Surrogate-model predictions

Q: What does ML-estimated HSE06 give for a complex of Cd at a C site and O on the C site in 3C-SiC?
A: The energy gain upon Cd_C(-2) + O_C(+2) → Cd_C–O_C(0) is 2.44 eV.

Q: What does ML-HSE06 give for a complex of substitutional N on the C site and interstitial Co at nearest-neighbour separation in C [Fd-3m] (remark: shallow levels aren't counted)?
A: The 0/-1 thermodynamic level (from VBM) is 5.11 eV.

Task: estimate the ML-predicted HSE06 result for substitutional Te on the O sublattice paired with Y in place of one Zr atom in monoclinic ZrO2 [P21/c] (remark: shallow levels aren't counted).
Answer: transition level above valence band (+5/+3) 0.87 eV

Q: What does ML-predicted HSE06 give for the Cu interstitial carrying total charge -1 in zinc-blende BAs?
A: The energy barrier for diffusion (excluding formation) is 1.2 eV.

Task: estimate the ML-predicted HSE06 result for Zn on the Ga sublattice directly beside interstitial Cu in beta-Ga2O3 [C2/m].
Answer: binding energy (attraction positive) for Zn_Ga(0) + Cu_i(+2) → Zn_Ga–Cu_i(+2) 0.59 eV

Task: estimate the ML-estimated HSE06 result for Ag on Al's site next to Si on Al's site in α-Al2O3.
Answer: pair binding energy at total charge +2 -0.02 eV

Task: estimate the ML-estimated r2SCAN result for Zr atom at an interstitial site [+4] in Y3Al5O12 [Ia-3d] (garnet).
Answer: migration barrier 1.73 eV

Task: estimate the ML-predicted HSE06 result for Nb interstitial with charge +2 in GaN [P63mc] (wurtzite).
Answer: diffusion barrier 1.56 eV